Machine-learning estimates for possibly hypothetical materials

With ML-hybrid DFT (HSE06), we obtain for Hg on O's site in HgBeO2 (Pna21) (remark: further charges may be stable) a transition level above valence band (+1/0) of 1.91 eV.

Calculations on La₅Al₅Sn (P6̄m2) with ML-DFT (r2SCAN) yield a resistivity at 300 K of 112 μΩ cm.

Calculations on the (100) surface of HgCdAsI (P1) with ML-r²SCAN+rVV10 yield an ionization potential of 5.64 eV.

With ML-DFT (r2SCAN), we obtain for the (101) surface of NaPrPb (Pnma) (remark: 4f levels left out) an ionization potential of 2.96 eV.

With ML-DFT (r2SCAN), we obtain for the dilute limit of Ir doping in Mo a heat of solution from its element of 0.34 eV.

With ML-DFT (r2SCAN), we obtain for Ni₄ZnGa₃ (I4̄m2) a resistivity at 300 K of 8.8 μΩ cm.

With ML-r²SCAN+rVV10 with HSE06 band edges, we obtain for the Gd₃BiO₃ (001)/BeO (101̄0) heterojunction (remark: 4f levels left out) a valence offset (film less substrate) of 5.97 eV.

With an ML model of a dielectric-dependent hybrid + spin-orbit coupling, we obtain for the interface of β-Al₁.₅In₀.₂₅Ga₀.₂₅O₃ with β-Al₀.₂₅In₀.₂₅Ga₁.₅O₃ (substrate: β-Ga₂O₃(010)) (remark: this method failed a lab check) an electron barrier from the first layer into the second of -0.97 eV.

Calculations on O on Te's site in Ag2GaAlTe4 (I-4) (in the growth that favours it most) with ML-r²SCAN+rVV10 with HSE06 band edges (remark: further charges may be stable) yield a formation energy with Fermi level in mid gap of 2.83 eV.

With ML-DFT (r2SCAN), we obtain for Hf₄RhCu₃ (Pmmm) an energy of formation of -0.29 eV per atom.

Calculations on crystalline AlC on top of a-SiO₂ with ML-DFT (r2SCAN) (remark: a learned potential made the glass) yield a unrelaxed work of separation of 1.87 J/m².

With ML-r²SCAN+rVV10, we obtain for the (001) surface of CsAcTiS4 (P21/m) an ionization potential of 4.39 eV.